Machine-learning estimates (not simulated directly):

When ZnSr<sub>2</sub>TeS<sub>5</sub>(100) in Cmc2<sub>1</sub>, orthorhombic is calculated with an ML model of the study of adsorption in HSE06+D4 (starting from r²SCAN's structures), the HSE06-D4 adsorption energy of CO is -0.52 eV.